Output of a DFT surrogate for materials that may not exist (not first-principles results).

## monoclinic Br4 Cl2 Cs2 Mo1 (space group C2/m, #12)
ML-r2SCAN+U+rVV10 results
electron effective mass: 5.4 electron masses

## orthorhombic F4 Ge1 Zn1 (space group Pnma, #62)
ML-r2SCAN meta-GGA results
electron effective mass: 0.95 electron masses

## Ba3Ge2P4 (space group C2/c)
ML-r2SCAN+rVV10 results
electron effective mass: 0.45 electron masses

## triclinic Bi4 Cd1 Co1 I1 O12 (space group P-1, #2)
ML-HSE06 + SOC results
electron effective mass: 2.67 electron masses

## CsCu2H3 (space group Cmcm)
ML-r2SCAN meta-GGA results
electron effective mass: 0.55 electron masses

## triclinic Lu3 Pu1 Rb3 S11 Sn1 (space group P-1, #2)
ML-r2SCAN+rVV10 results
electron effective mass: 11.4 electron masses

## rhombohedral Mo4 Nb3 O28 Pa1 W2 (space group R3, #146)
ML-r2SCAN+rVV10 results
electron effective mass: 1.83 electron masses

## monoclinic Ce1 La2 Na3 Se6 (space group C2/m, #12)
ML-r2SCAN+rVV10 results
electron effective mass: 3.8 electron masses

## orthorhombic Cd2 F2 O4 S1 (space group Cmmm, #65)
ML-r2SCAN meta-GGA results
electron effective mass: 0.45 electron masses

## Li2CuPSe4 (space group I-4)
ML-r2SCAN+rVV10 results
electron effective mass: 0.90 electron masses

## monoclinic Br4 Cd1 K1 Tl1 (space group P21/m, #11)
ML-r2SCAN+rVV10 results
electron effective mass: 0.77 electron masses

## tetragonal Al6 Ca4 S16 W1 (space group I-4, #82)
ML-r2SCAN meta-GGA results
electron effective mass: 7.7 electron masses

## cubic In1 K3 Te3 (space group P213, #198)
ML-r2SCAN+rVV10 results
electron effective mass: 0.66 electron masses

## triclinic H14 I1 Mn15 N1 O2 (space group P-1, #2)
ML-r2SCAN+rVV10 results
electron effective mass: 1.95 electron masses

## trigonal Ag5 Ge3 K1 Te8 Zn2 (space group P32, #145)
ML-r2SCAN+rVV10 results
electron effective mass: 0.30 electron masses

## orthorhombic Cl1 N3 S4 (space group Cmcm, #63)
ML-r2SCAN+rVV10 results
electron effective mass: 1.58 electron masses